Estimated by a model fitted to DFT

## 4H-silicon carbide, Si-site Cl complexed with C-site S
ML-estimated DFT-HSE06 results
remark: shallow levels aren't counted
(+3/+2) thermodynamic transition level below the conduction band edge: 2.22 eV